ML-r²SCAN predicts that As17Co2Zr16 in R-3m has an E_form of -1.16 eV per atom.
ML-r2SCAN with HSE06 band edges gives RhBi2 on Si(001), with segregated Pd (remark: this method failed a lab check) a barrier height Φ_Bn of 0.66 eV.
ML-r2SCAN+rVV10 gives the (10-12) surface of BaIn2Bi2 in P63/mmc a surface energy of 0.57 J m-2.
ML-r²SCAN gives GaPt3Y4 (210) in Pm a surface energy of 1.18 J m-2.
ML-r2SCAN+rVV10 gives TaN (11-20) [P-6m2] on cubic Co2MnGa (110) (remark: this method failed a lab check) a work of separation of 4.06 J m-2.
ML-r²SCAN predicts that Br2F2Mg6N4Se7Y6 (20-1) in C2/m has a surface energy of 0.54 J m-2.
ML-r²SCAN predicts that the ZnO (10-10)–RuZn3 interface has a γ_int of 1.15 J m-2.
ML-r²SCAN gives AgPd5Te in P4/mmm an ω_p of 4.55 eV.
ML-r2SCAN+rVV10 gives AcBi2Cs3O6 in Pa-3 a predicted E_g of 3.38 eV.
ML-r²SCAN predicts that Al2O3 with a RhPt metal gate, interfacial oxygen 2 nm⁻² (remark: a learned potential made the glass; this method failed a lab check) has an EWF of 5.56 eV.
ML-r2SCAN+rVV10 gives glassy Si24.7Mg10.4B4.8O46.3N13.8 (remark: a learned potential made the glass) a mass density (ρ) of 2.61 g/cc.
ML-r2SCAN with HSE06 band edges predicts that I on Te's site in Cu2ZnSiTe3S in Cm (remark: further charges may be stable) has a (+1/0) defect level above the top of the valence band of 1.04 eV.
ML-r²SCAN gives Nb3Lu on amorphous SiO2 (remark: a learned potential made the glass; this method failed a lab check) an EWF of 3.46 eV.
ML-r²SCAN predicts that a neutral N vacancy (VN) in Al4GaN5 in I4/m (N-rich) has a formation energy E_f of 4.92 eV.
ML-RPBE predicts that Hf2N3Ti (010) in Immm has an E_ad of C using RPBE of 3.09 eV.
ML-r²SCAN predicts that largely disordered La3Cr on amorphous ZrO2 (remark: a learned potential made the glass) has an unrelaxed W_sep of 4.21 J m-2.
ML-r²SCAN predicts that Sr3In2Ge in Cmcm has a predicted E_g of 0.00 eV.
ML-r2SCAN with HSE06's shift predicts that glassy Zr24.3Al9.3Sr4.5La2.4O36.9N22.6 (remark: a learned potential made the glass; this method failed a lab check) has a predicted Tauc gap of 3.43 eV.
ML-HSE06 predicts that glassy silicon-selenium-sulfur (20 at.% Si, 28 at.% Se and 52 at.% S) (remark: a learned potential made the glass) has a predicted gap without tail states of 3.07 eV.
ML-r2SCAN+rVV10 gives BrCOZr in P21/m a shear modulus of 22.7 GPa.
ML-r²SCAN gives ScMnAlSn in F222 a compression modulus of 75 GPa.
ML-r2SCAN+rVV10 predicts that BiGdTe3 in R-3m has an E_form of -0.91 eV per atom.
ML-r2SCAN+U predicts that F7Mn2Sn in Fddd has an E_form of -2.79 eV per atom.
ML-r2SCAN+rVV10 gives Cd7Te15As16Ru10 in P21 a compression modulus of 95 GPa.